Estimates for ideal, clean interfaces

When Pm$\bar{3}$m ZrRh$_{3}$(100)/P$\bar{6}$m2 MoP(0001) is calculated with ML-r2SCAN+rVV10, the work of separation is 5.52 J m⁻².
We ran ML-r2SCAN+rVV10 on Fm$\bar{3}$m Pd(100)/P6$_{3}$/mmc Nb$_{2}$GaC(10$\bar{1}$0) and found that its work of separation is 3.31 J m⁻².
When Pnma Cd2GeAs4(001) on I-42d CaGeN2(110) is calculated with ML-r2SCAN+rVV10, the work of separation is 0.92 J m⁻².
We ran ML-r2SCAN+rVV10 on a V(110) coating on CaSnO$_{3}$(001) (orthorhombic perovskite structure) (remark: this method failed a lab check: a work of adhesion's change between two substrates) and found that its work of separation is 4.47 J m⁻².
We ran ML-r2SCAN+rVV10 on Fm-3m Au(111) on Cmc21 Ge2ON2(100) (remark: this method failed a lab check: work of separation) and found that its work of separation is 1.79 J m⁻².
We ran ML-r2SCAN+rVV10 on I41/amd Zr9S2(001) on Fm-3m SrTe(100) (remark: this method failed a lab check: work of separation) and found that its work of separation is 1.09 J m⁻².
We ran ML-r2SCAN+rVV10 on P4/mbm Nb$_{3}$Si$_{2}$(110)/P6$_{3}$/mmc Be(0001) and found that its work of separation is 3.67 J m⁻².
We ran ML-r2SCAN+rVV10 on I4$_{1}$/amd LuPO$_{4}$(100)/P6$_{3}$/mmc WSe$_{2}$(0001) and found that its work of separation is 0.32 J m⁻².